Estimates from a network trained on simulations for known or invented materials (not first-principles results).

Within ML-r2SCAN, Ba₃Zr₂Zn₉ (space group Immm) is found to have an interband ε2 (1.25 eV) of 28.